# Values estimated by a neural network for possibly hypothetical materials (not calculations)

amorphous Nb0.7Si0.3O1.43P0.61 on InP by ML-r²SCAN with hybrid band edges (remark: a learned potential made the glass; this method failed a lab check) => electron barrier 1.69 eV
a-Ti$_{30}$Te$_{54}$Se$_{16}$ by ML-r²SCAN+rVV10 (remark: a learned potential made the glass) => formation energy -0.53 eV/atom
Zr5O4N4 in Pmc21, (100) surface by ML-GGA-PBEsol => surface energy 1.40 J/m²
ZnAl$_{31}$As$_{31}$Po in R3m, No. 160, Po-site S, in the growth limit that most favours this defect by ML-r²SCAN with HSE06 band edges (remark: further charges may be stable) => formation energy with Fermi level in mid gap 0.19 eV
GeSb$_2$O$_7$ in C2/c, No. 15, Ge_Sb + Sb_Ge antisite pair, charge: 0 by ML-r²SCAN+U => energy to exchange two nearby atoms 1.53 eV
Li5Hf5Au4Se2 in C2/c by ML-r²SCAN+rVV10 => predicted band gap 0.00 eV
Hg$_{0.3125}$Zn$_{0.6875}$S$_{0.3125}$Se$_{0.6875}$/In$_x$Al$_{1-x}$As (x = 0.1875) heterojunction (substrate: Ge(110)) by ML-HSE06+SOC (remark: this method failed a lab check) => electron barrier from the first layer into the second 0.69 eV
CuZn(110) on IrSi(011) (MnP structure) by ML-r²SCAN+rVV10 (remark: this method failed a lab check) => work of separation 2.81 J/m²